Output of a DFT surrogate for possibly hypothetical materials (not first-principles results):

## hexagonal Al (P6_3/mmc), dilute Ag dopant
ML-r²SCAN results
heat of solution from its element: 0.28 eV

## Cu2GeS3(010)/TlAgTe(001), coincidence cell 2
ML-r²SCAN+rVV10 with HSE06 band edges results
valence offset (film less substrate): -0.26 eV

## amorphous In65Sn20Zn15 oxide
ML-r²SCAN results
remark: a learned potential made the glass
static dielectric constant: 15.7

## (001)-oriented monoclinic Dy2PdCu surface (P2_1/m)
ML-PBEsol results
work function: 2.86 eV

## NiO2 (P-3m1), interstitial H
ML-r²SCAN+rVV10 with HSE06 band edges results
remark: further charges may be stable
transition level above valence band (+1/0): 1.72 eV

## I-42d CuAlS2(110) on F-43m BAs(110)
ML-r²SCAN+rVV10 with HSE06 band edges results
valence offset (film less substrate): -1.25 eV

## hexagonal CaZn3Si2 (P6mm)
ML-r²SCAN results
shear modulus: 45.7 GPa

## (100)-oriented orthorhombic Ca7GeN6 surface (Pbcn), from the bulk band edges
ML-HSE06 results
ionization potential: 2.75 eV

## BaCaAg2As2 (P-3m1)
ML-r²SCAN+rVV10 results
bulk modulus: 58 GPa

## BaMnFeS4 (C2/m)
ML-r²SCAN+D4 results
estimated band gap: 0.23 eV

## Sr3InGa (Cmcm)
ML-r²SCAN results
estimated band gap: 0.00 eV

## amorphous SiO2/HfO2 with a mixed-oxide dipole layer (75% Ga, 25% Sr)
ML-r²SCAN results
remark: a learned potential made the glass; this method failed a lab check; the HfO2 is largely crystalline
threshold shift: -0.316 V

## Ca(111) on Li2O(111) (antifluorite structure)
ML-r²SCAN+rVV10 with HSE06 band edges results
electron barrier: 3.80 eV

## Ga3AlN4 (Pm), Eu on Ga's site
ML-HSE06 results
remark: further charges may be stable
transition level above valence band (+1/0): 0.37 eV

## rhombohedral Li2HfMoO6 (R3)
ML-r²SCAN results
estimated band gap: 3.00 eV

## (130)-oriented tetragonal Nb4MoSb4 surface (I4/m)
ML-r²SCAN results
work function: 4.51 eV

## GaPaI6 (C2/m)
ML-r²SCAN+rVV10 results
electron effective mass: 9.9 m_e

## monoclinic Cu2Ga2TeSe3 (C2), missing Te atom (v_{Te})
ML-HSE06 results
remark: further charges may be stable
transition level above valence band (0/-1): 1.05 eV

## TiO2-Ta2O5-GeO2 glass (27.4 mol% Ta2O5 and 14 mol% GeO2, balance TiO2)
ML-r²SCAN+rVV10 results
remark: a learned potential made the glass
Young's modulus: 97 GPa

## orthorhombic Sr3Ni2In3 (Ibam)
ML-r²SCAN results
shear modulus: 18.0 GPa

## rhombohedral Bi (R-3m), dilute Co dopant
ML-r²SCAN+rVV10 results
heat of solution from its element: 2.28 eV

## orthorhombic Y3AlN4 (Pmc2_1)
ML-r²SCAN results
shear modulus: 68 GPa

## RbAlTe2 (I4/mcm), Al on Rb's site, in the growth that favours it most
ML-r²SCAN with HSE06 band edges results
remark: further charges may be stable
formation energy with Fermi level in mid gap: 1.95 eV

## orthorhombic Na2ZnSiTe3S (Pnma)
ML-r²SCANh results
electronic permittivity: 5.40

## trigonal Cs6KTlCr4O16 (P-3m1)
ML-r²SCAN results
hole mass: 8.9 m_e

## monoclinic SrHfSi2O7 (P2_1/c)
ML-r²SCAN results
estimated band gap: 5.77 eV

## orthorhombic Ce3GeSb (Cmcm)
ML-r²SCAN results
bulk modulus: 49.3 GPa

## (10-13)-oriented hexagonal ScMgB4 surface (P6/mmm)
ML-r²SCAN results
work function: 3.64 eV

## rhombohedral Ba3Mg2O2N2 (R-3m)
ML-HSE06 results
static dielectric constant: 34.4

## monoclinic Si3ZrO8 (P2_1/c)
ML-r²SCAN results
remark: without LO-TO splitting
highest zone-center phonon: 1194 cm-1

## PtS2 monolayer contacted by Sn(100)
ML-r²SCAN+rVV10 results
unrelaxed work of separation: 0.49 J/m²

## CuZrNi2Zn6 (P1)
ML-r²SCAN+U results
remark: without LO-TO splitting
highest zone-center phonon: 264 cm-1